Estimated by a model fitted to DFT

compound; space group; system; functional; remark; result
α-gallium nitride; -; Ga_i-La_Ga complex; ML-predicted HSE06 hybrid DFT; shallow levels aren't counted; E(1+/3+) - E_VBM 2.25 eV
α-alumina; R-3c; Hf_Al-As_Al complex; surrogate HSE06 hybrid DFT; -; binding energy ((As_Al–Hf_Al) (q = -2) formed from As_Al (q = -2) + Hf_Al (q = 0), positive if bound) 1.78 eV
HfZrO4; Pc; Ba on Zr's site next to La on Zr's site, an ordered alloy; ML-estimated HSE06 hybrid DFT; -; binding energy (Fermi energy at mid-gap, positive if bound) -0.16 eV
3C-silicon carbide; -; S diffusing interstitially, 1+ charge state; ML-predicted r2SCAN meta-GGA; -; migration barrier 1.76 eV
IGZO; P2/m; Si_In-Ag_In complex, an ordered alloy; ML-estimated HSE06 hybrid DFT; shallow levels aren't counted; E(1-/0) - E_VBM 1.22 eV
rock-salt magnesium oxide; -; Pt diffusing interstitially, 2+ charge state; estimated r2SCAN meta-GGA; -; migration barrier 1.24 eV
tetragonal zirconia; -; Ru diffusing interstitially, 2+ charge state; surrogate r2SCAN meta-GGA; -; migration barrier 2.56 eV
monoclinic hafnium oxide; P21/c; V_Hf-N_O complex; estimated HSE06 hybrid DFT; shallow levels aren't counted; E(3-/2-) - E_VBM 3.12 eV